Estimates, from a fitted model

For each compound: ML-estimated lattice thermal conductivity [W/(m K)]; ML-estimated Young's modulus [GPa]; ML-estimated formation enthalpy per atom [eV/atom]; ML-estimated thermal conductivity κ [W/(m K)]
CaPdSb is 2.01 80 -1.0 22
SnAuSm is 4.16 110 -0.9 2.6
Co2CdGe4 is 2.71 150 -0.13 15
CrVP [P-62m] is 14.6 310 -0.70 9
BiCdTeO is 0.91 51 -0.75 1.3
SnMgSb2 is 4.89 45 -0.21 4.0
InP0.9Sb0.1 is 24.0 80 -0.32 14
CdSb2Sn [I-42d] is 2.77 48 -0.05 3.5